Surrogate-model predictions

We ran ML-HSE on barium on the zinc site adjacent to a zinc interstitial ($\mathrm{Ba_{Zn}}$–$\mathrm{Zn_{i}}$) in ZnO (zinc oxide) and found that its binding energy (positive if they attract) (Fermi level at the conduction band's bottom) is 0.39 eV.
We ran ML-estimated HSE on potassium on the beryllium site adjacent to a chromium interstitial defect ($\mathrm{K_{Be}}$–$\mathrm{Cr_{i}}$) in alpha-beryllium oxide (remark: shallow levels aren't counted) and found that its transition level above valence band (+2/+1) is 2.42 eV.
We ran surrogate HSE on lithium on the zirconium site adjacent to antimony on the zirconium site ($\mathrm{Li_{Zr}}$–$\mathrm{Sb_{Zr}}$) in m-zirconia (remark: shallow levels aren't counted) and found that its transition level below conduction band (-2/-4) is 1.13 eV.
We ran surrogate HSE on copper on the germanium site adjacent to silicon on the germanium site ($\mathrm{Cu_{Ge}}$–$\mathrm{Si_{Ge}}$) in hexagonal germanium dioxide and found that its binding energy (positive if they attract) (Cu_Ge(-1) + Si_Ge(0) → Cu_Ge–Si_Ge(-1)) is 0.34 eV.
When C on In's site next to interstitial vanadium (V, which isn't a vacancy) in bixbyite In2O3 (space group Ia-3) is calculated with surrogate HSE, the binding energy (positive if they attract) (C_In(+1) + vanadium_i(+2) → C_In–vanadium_i(+3)) is 0.95 eV.
We ran ML-predicted HSE on Al on La's site next to C on O's site in hexagonal La2O3 (space group P-3m1) and found that its binding energy (positive if they attract) (between neutral defects) is 1 eV.
When calcium on the lanthanum site adjacent to nitrogen on the oxygen site ($\mathrm{Ca_{La}}$–$\mathrm{N_{O}}$) in rhombohedral lanthanum aluminate is calculated with estimated HSE (remark: shallow levels aren't counted), the transition level above valence band (+4/+3) is 0.2 eV.
When aluminum on the silicon site adjacent to nickel on the silicon site ($\mathrm{Al_{Si}}$–$\mathrm{Ni_{Si}}$) in sinoite (disilicon dinitride oxide) is calculated with surrogate HSE (remark: shallow levels aren't counted), the transition level below conduction band (0/-1) is 5.59 eV.
When oxygen on the yttrium site adjacent to a lithium interstitial defect ($\mathrm{O_{Y}}$–$\mathrm{Li_{i}}$) in cubic yttrium oxide (space group Ia$\bar{3}$) is calculated with ML-predicted HSE, the binding energy (positive if they attract) (O_Y(-3) + Li_i(+1) → O_Y–Li_i(-2)) is 2.07 eV.
We ran estimated HSE on zirconium on the hafnium site adjacent to a hydrogen interstitial defect ($\mathrm{Zr_{Hf}}$–$\mathrm{H_{i}}$) in o-hafnium oxide (space group Pca2$_1$) and found that its binding energy (positive if they attract) (Zr_Hf(0) + H_i(+1) → Zr_Hf–H_i(+1)) is -0.02 eV.
When migration of the $\mathrm{H_{Si}}$–$\mathrm{V_{Si}}$ pair in SiC (silicon carbide) (space group P6$_3$mc) (4H, 1- charge state) is calculated with ML-HSE, the migration barrier is 4.69 eV.
We ran ML-estimated HSE on copper on the gallium site adjacent to a missing gallium atom ($\mathrm{Cu_{Ga}}$–$\mathrm{V_{Ga}}$) in CuAu-I ordered In$_{0.5}$Ga$_{0.5}$As (an ordered alloy) and found that its binding energy (positive if they attract) (Fermi level at mid-gap) is 0.28 eV.
We ran ML-predicted HSE on aluminum on the indium site adjacent to phosphorus on the oxygen site ($\mathrm{Al_{In}}$–$\mathrm{P_{O}}$) in InGaZnO$_4$ (IGZO) (space group P2/m) (an ordered alloy) and found that its binding energy (positive if they attract) (Al_In(0) + P_O(0) → Al_In–P_O(0)) is 0.36 eV.
We ran estimated HSE on a lattice vacancy adjacent to a cobalt interstitial defect ($\mathrm{V_{Si}}$–$\mathrm{Co_{i}}$) in Si (silicon) and found that its binding energy (positive if they attract) (v_Si(-1) + Co_i(+1) → v_Si–Co_i(0)) is 1.73 eV.
When silicon on the aluminum site adjacent to a carbon interstitial defect ($\mathrm{Si_{Al}}$–$\mathrm{C_{i}}$) in theta-alumina is calculated with ML-estimated HSE, the binding energy (positive if they attract) (Si_Al(+1) + C_i(+1) → Si_Al–C_i(+2)) is -0.44 eV.
We ran ML-estimated r²SCAN on B migration by the vacancy mechanism in Cu (space group Fm-3m) (fcc, on Cu's site, paired with a vacancy of Cu) and found that its migration barrier is 0.77 eV.